{"formula": "monolayer PtS2 on Nb(110)", "xc": "ML-r2SCAN+rVV10", "energy per unit area to separate the interface into unrelaxed slabs [J m⁻²]": 5.1}
{"formula": "SrCaU2O8", "sg": "P2/m", "case": "(001) surface", "xc": "ML-DFT (r2SCAN)", "ionisation energy [eV]": 5.5}
{"formula": "La8Sc4InGa3", "sg": "P-62m", "xc": "ML-r2SCAN, quasi-harmonic to first order", "average linear CTE at 300 K (r2SCAN) [ppm/K]": 12}
{"formula": "Na2CuV2O7", "sg": "P-421m", "case": "(001) surface", "xc": "ML-r2SCAN+rVV10", "ionisation energy [eV]": 4.9}